Estimated by a model fitted to DFT

With estimated HSE06, we obtain for the N-on-B substitution as a nearest neighbour of substitutional P on the N site in bulk hexagonal BN a pair binding energy (N_B(+1) + P_N(0) → N_B–P_N(+1)) of 2.81 eV. Calculations on a nearest-neighbor pair of a Be_i interstitial and W substituting for Ga in alpha-GaN with ML-estimated HSE06 yield an energy released by the reaction W_Ga(0) + Be_i(+2) + e⁻ → W_Ga–Be_i(+1) of 1.13 eV. Calculations on a nearest-neighbor pair of carbon at an oxygen site and boron substituting for hafnium in monoclinic HfO2 (space group P21/c) with surrogate HSE06 yield a binding energy in the neutral charge state of 4.86 eV. Calculations on the nearest-neighbour configuration of one Ca atom in place of a host Al atom and N at an interstitial site in wurtzite AlN with surrogate HSE06 yield an energy lowering upon pairing, Ca_Al(0) + N_i(+1) → Ca_Al–N_i(+1) of 1.24 eV. Calculations on a complex of cobalt at a silicon site and a titanium atom occupying a silicon site in 4H-SiC with ML-predicted HSE06 yield a binding energy (positive if they attract) (Fermi level at mid-gap) of 0.26 eV. With ML-predicted HSE06, we obtain for Ag in place of one Si atom paired with In on the Si site in orthorhombic Si2N2O an association energy for Ag_Si(0) + In_Si(0) → Ag_Si–In_Si(0) of 0.71 eV. Calculations on an extra Cr atom between lattice sites immediately neighbouring the O_i defect in silicon with surrogate HSE06 yield a binding energy of the complex formed via Cr_i(0) + O_i(0) → Cr_i–O_i(0) of 0.55 eV. With ML-estimated HSE06, we obtain for a complex of a Co interstitial and an extra, interstitial K atom in θ-Al2O3 a binding energy for Co_i(+2) + K_i(+1) → Co_i–K_i(+3) of -0.92 eV. Calculations on a vacancy on the O sublattice and Cu substituting for Hf on neighbouring sites in HfZrO4 (space group Pc) (an ordered alloy) with surrogate HSE06 yield an energy lowering upon pairing, Cu_Hf(0) + v_O(+2) → Cu_Hf–v_O(+2) of 1.28 eV. With estimated HSE06, we obtain for the K_Zn-Nb_In complex in crystalline InGaZnO4, with Ga and Zn ordered in rows a binding energy (positive if they attract) (between neutral defects) of 3.06 eV. Calculations on Zn on the Zr site next to an O atom at an interstitial site in monoclinic ZrO2 with surrogate HSE06 yield a reaction energy gain for Zn_Zr(0) + O_i(+2) → Zn_Zr–O_i(+2) of 1.27 eV.